Estimated by a model fitted to DFT

formula & theory & remark & result \\
\hline
Ti₃Al(0001) (P6₃/mmc) on V(100) (Im-3m) & ML-estimated r²SCAN+rVV10 & - & ideal work of separation (W_sep) 3.9 J/m2 \\
P42/mnm RuO2(100) on I4/mmm OsAl2(001) & ML-estimated r²SCAN+rVV10 & this method failed a lab check: work of separation & ideal work of separation (W_sep) 2.9 J/m2 \\
P21/m MoTe2(001) on R-3m PtCoO2(01-12) & ML-estimated r²SCAN+rVV10 & - & ideal work of separation (W_sep) 0.8 J/m2 \\
Zr₅Al₃C(10-10) (P6₃/mcm) on PdGe(111) (Pnma) & ML-estimated r²SCAN+rVV10 & - & ideal work of separation (W_sep) 3 J/m2 \\
AgGaTe₂(103) (I-42d) on GaN(110) (F-43m) & ML-estimated r²SCAN+rVV10 & - & ideal work of separation (W_sep) 0.8 J/m2 \\
Mo₅Si₃(100) (I4/mcm) on V₅Si₃(100) (I4/mcm) & ML-estimated r²SCAN+rVV10 & - & ideal work of separation (W_sep) 5.3 J/m2 \\
TaMoN(001) (P4/nmm) on TaN(10-10) (P-62m) & ML-estimated r²SCAN+rVV10 & - & ideal work of separation (W_sep) 2.4 J/m2 \\
Li(110) on WSi2(101) (molybdenum disilicide structure) & ML-estimated r²SCAN+rVV10 & this method has passed no lab check, and failed one on pairs that react & separation work 2.3 J/m2 \\